Machine-learning estimates, not calculations

[estimated HSE06] BeO, +4 state of Hf_i, wurtzite: migration barrier = 3.02 eV
[ML-HSE06] 3C-SiC, nearest-neighbor pair of Be replacing a Si atom and Al in place of one Si atom: binding energy when E_F lies at the conduction band's bottom = -1.03 eV
[estimated HSE06] β-Ga2O3, interstitial Li next to interstitial Mn: neutral-state association energy = 0.17 eV
[surrogate HSE06] diamond cubic Si [Fd-3m], Ag_Si-Pd_Si pair: binding energy associated with Ag_Si(-1) + Pd_Si(0) → Ag_Si–Pd_Si(-1) = 1.75 eV
[ML-estimated HSE06] rutile SnO2 [P42/mnm], nearest-neighbour configuration of one Be atom in place of a host Sn atom and a vacancy left by a missing Sn atom: binding energy, neutral complex from neutral partners = 1.96 eV
[estimated HSE06] monoclinic HfO2, tantalum on the hafnium site beside arsenic replacing a hafnium atom: binding energy of the pair in charge state 0 = 0.37 eV
[ML-HSE06] GeO2, N interstitial [+2], rutile: migration enthalpy = 1.38 eV
[estimated HSE06] α-quartz SiO2, V_Si-H_i complex (remark: shallow levels aren't counted): ε(+1/0) above the valence band maximum = 2.2 eV